Task: estimate the ML model of a dielectric-dependent hybrid + SOC result for the β-Al0.25In0.25Ga1.5O3/β-(AlxGa1−x)2O3 (x = 0.25) heterojunction grown on β-Al0.25In0.25Ga1.5O3(010) (remark: this method failed a lab check).
Answer: conduction band offset of β-Al0.5Ga1.5O3 with respect to β-Al0.25In0.25Ga1.5O3 0.44 eV

Q: What does ML-DD-RSH-CAM give for H on O's site in AgMgVO4 in Pnma (remark: further charges may be stable)?
A: The (0/+) thermodynamic transition level above the valence band edge is 2.34 eV.

Task: estimate the ML-DFT-r2SCAN result for a neutral missing O atom in Bi3Cr5O15 in P4/mbm (O-rich conditions).
Answer: formation energy E_f 1.31 eV

Task: estimate the ML-DFT-HSE06 result for the Ga4SnS7 (010) surface in Pc (from the bulk band edges).
Answer: E_vac − E_VBM 6.61 eV

Task: estimate the ML-r²SCAN+rVV10 result for Rh(001) on Ni2Si(210) (Co2Si structure) (remark: this method failed a lab check).
Answer: work of interfacial separation per unit area 4.71 J m⁻²

Q: What does ML-r²SCAN, quasi-harmonic to first order give for La2GeSi3 in Pmma?
A: The mean linear thermal expansion coefficient at room temperature from r2SCAN is 13.7 10⁻⁶/K.

Q: What does ML-r²SCAN+rVV10 give for Rb2ZnNp2Se6 in C2/m?
A: The electron effective mass is 8.3 m_0.

Q: What does ML-DD-r²SCANH with spin-orbit coupling give for Be3NbN3 in P-6m2?
A: The estimated band gap is 1.92 eV.

Task: estimate the ML-r²SCAN+rVV10 result for orthorhombic NbB (001)/rutile IrO2 (100), lattice match 3 (remark: this method failed a lab check).
Answer: interface separation energy 4.48 J m⁻²

Task: estimate the ML-HSE06 + SOC result for Si0.6875Ge0.3125/Si0.875Sn0.125 on Si0.5Ge0.5(001) (remark: this method failed a lab check).
Answer: conduction band offset of Si0.875Sn0.125 with respect to Si0.6875Ge0.3125 0.00 eV

Q: What does ML-DFT-r2SCAN give for a dilute Ru solute in Pd in P63/mmc?
A: The solution enthalpy referenced to the pure solute element is 0.39 eV.

Task: estimate the ML-r²SCAN+rVV10 with HSE06 band edges result for the Td-MoTe2–single-layer ZrSe2 interface (remark: this method failed a lab check).
Answer: n-type barrier height 0.24 eV